Approximate values from a learned model for real and hypothetical materials:

orthorhombic Ba2AuTeSe5 (space group Cmc21, No. 36); ML-r²SCAN+rVV10; ħω_p 2.2 eV
Cu12AuGa3 (space group P4/mmm); ML-r2SCAN; ħω_p 7.5 eV
Y12Nb5Ga6Sn10 (space group Pmm2); ML-r2SCAN; ħω_p 1.9 eV
tetragonal W5RuCd (space group P4/nmm, No. 129); ML-r²SCAN+rVV10; ħω_p 4.1 eV
orthorhombic Ca3Ag4Au4 (space group Immm, No. 71); ML-r2SCAN; ħω_p 4.7 eV
hexagonal HoV2In (space group P63/mmc, No. 194); ML-r2SCAN; ħω_p 1.8 eV
orthorhombic Y3In11 (space group Immm, No. 71); ML-r2SCAN; ħω_p 4.2 eV
MgCr2Ga3Fe3Rh7 (space group Pmma); ML-r2SCAN; ħω_p 2.6 eV
monoclinic Sr2AuSi (space group P21/m, No. 11); ML-r2SCAN; ħω_p 2.5 eV
tetragonal YV2Al4 (space group I4/mmm, No. 139); ML-r2SCAN; ħω_p 2.3 eV
rhombohedral Sc4Au3Ge (space group R-3m, No. 166); ML-r2SCAN; ħω_p 3.9 eV
triclinic Y12Ga3Cu6Ir3Pt5 (space group P1, No. 1); ML-r2SCAN; ħω_p 2.4 eV